Estimates for ideal, clean interfaces

La(111) in contact with CrB-structured VB(111)
functional: ML-r2SCAN+rVV10
remark: this method has passed no lab check, and failed one on pairs that react
interfacial work of separation: 3.01 J/m2